# Machine-learning estimates for known or invented materials (not simulated directly)

ML-r²SCAN with HSE06 band edges gives Ca5Au2 in contact with AlGaN2 (0001) (remark: this method failed a lab check) an electron barrier of 1.19 eV.
ML-r²SCAN with HSE06 band edges gives BaSi in contact with Ge (001) (remark: this method failed a lab check) an electron barrier of 0.47 eV.
ML-r²SCAN with HSE06 band edges gives ScAu in contact with AlP (001) (remark: this method failed a lab check) an electron barrier of 0.30 eV.
ML-r²SCAN with HSE06 band edges predicts that YGa in contact with GaN (10-10) (remark: this method failed a lab check) has an electron barrier of 0.97 eV.
ML-r²SCAN with HSE06 band edges predicts that AuCu in contact with InGaAs2 (001) (remark: this method failed a lab check) has an electron barrier of 0.05 eV.
ML-r²SCAN with HSE06 band edges gives YRh on O-terminated diamond(110) (remark: this method failed a lab check) an electron barrier of 3.85 eV.
ML-r²SCAN with HSE06 band edges predicts that ZrNi3 on 3C-SiC(001) (remark: this method failed a lab check) has an electron barrier of 0.61 eV.
ML-r²SCAN with HSE06 band edges predicts that Sc5Si3 in contact with H-terminated diamond (001) (remark: this method failed a lab check) has an electron barrier of 4.53 eV.
ML-r²SCAN with HSE06 band edges predicts that LaPt5 in contact with Cd2SeTe (001) (remark: this method failed a lab check) has an electron barrier of -0.02 eV.
ML-r²SCAN with HSE06 band edges predicts that NiP in contact with ZnS (001) (remark: this method failed a lab check) has an electron barrier of 1.65 eV.
ML-r²SCAN with HSE06 band edges gives CaMg2 in contact with Ge (001) (remark: this method failed a lab check) an electron barrier of 0.27 eV.
ML-r²SCAN with HSE06 band edges predicts that Ni5Ga3 on AlGaAs2(110) (remark: this method failed a lab check) has an electron barrier of 0.83 eV.
ML-r²SCAN with HSE06 band edges gives TiCu2Al in contact with GaAs (001) (remark: this method failed a lab check) an electron barrier of 0.42 eV.
ML-r²SCAN with HSE06 band edges predicts that Ni2B on BAs(001) (remark: this method failed a lab check) has an electron barrier of 1.38 eV.
ML-r²SCAN with HSE06 band edges predicts that Zr3Cu4Si2 in contact with SiGe (001) (remark: this method failed a lab check) has an electron barrier of 0.47 eV.
ML-r²SCAN with HSE06 band edges gives WRh3 in contact with Si (111) (remark: this method failed a lab check) an electron barrier of 0.64 eV.